Properties predicted by machine learning for possibly hypothetical materials (not simulated directly).

* orthorhombic Ru6Ag(221) slab [Cmcm, no. 63]: ML-DFT (PBEsol) surface energy 2.31 J/m2